These calculated values have been blurred a little, so none is exact

4H-SiC, complex of Ge on the Si site and vanadium on the Si site | approximate HSE06 | transition level above valence band (+1/0) 0.92 eV
β-Ga2O3, S_O-Si_Ga complex | approximate HSE06 (remark: S_O–Si_Ga(+5) has rearranged away from the named sites; S_O–Si_Ga(+5) may not be converged; the host may rearrange around S_O–Si_Ga(+5)) | transition level above valence band (+5/+3) 1.01 eV
cubic Sc2O3 (space group Ia-3), vacancy of O next to a vacancy of Sc | approximate HSE06 (remark: the host may rearrange around v_O–v_Sc(+2)) | transition level above valence band (+2/-1) 1.26 eV
hexagonal La2O3, N at a site normally held by O in the first coordination shell of the N_O substitutional defect | approximate HSE06 (remark: a level of N_O–N_O may be missing) | ε(+3/+2) above the valence band maximum 3.04 eV
2H-WSe2, N on Se's site next to P on Se's site | approximate HSE06 | thermodynamic charge transition level (0/-1) from the valence band 0.65 eV
zircon-type ZrSiO4, Y on the Zr site beside F in place of one O atom | approximate HSE06 (remark: the host may rearrange around F_O–Y_Zr(-2)) | 0/-2 level, VBM-referenced 5.3 eV
h-BN, Si_B-Si_B pair | approximate HSE06 (remark: Si_B–Si_B(-2) has rearranged away from the named sites) | energy of the 0/-2 transition above the valence band top 4.73 eV
wurtzite AlN, Mg_Al-Zn_Al complex | approximate HSE06 | thermodynamic charge transition level (+1/0) from the valence band 0.17 eV
monoclinic HfO2, N_O-V_O pair | approximate HSE06 | +1/0 level relative to the VBM 3.96 eV
rutile GeO2, Al on Ge's site next to Al on Ge's site | approximate HSE06 | position of the -1/-2 level above the VBM 0.74 eV
cubic Y2O3 (space group Ia-3), N_O-Si_Y pair | approximate HSE06 | transition level above valence band (+1/0) 2.35 eV
zinc-blende GaAs (space group F-43m), complex of beryllium substituting for gallium and a missing gallium atom | approximate HSE06 (remark: Be_Ga–v_Ga can rearrange into a lower defect) | ε(-2/-3) − E_V 1.02 eV
rutile SnO2 (space group P42/mnm), empty Sn lattice site next to the Ta-on-Sn substitution | approximate HSE06 (remark: the host may rearrange around Ta_Sn–v_Sn(0); Ta_Sn–v_Sn can rearrange into a lower defect) | position of the 0/-2 level above the VBM 1.99 eV
2H-WS2 (space group P63/mmc), H_i interstitial | approximate HSE06 | ε(+1/0) referenced to the valence band edge 1.31 eV
monoclinic ZrO2, nearest-neighbour configuration of a single N atom replacing O and one Ta atom in place of a host Zr atom | approximate HSE06 | energy of the +3/0 transition above the valence band top 1.46 eV
β-Si3N4, titanium substituting for silicon beside phosphorus substituting for silicon | approximate HSE06 (remark: some electrons of P_Si–Ti_Si(-3) may be the host's own) | thermodynamic charge transition level (-2/-3) from the valence band 5.25 eV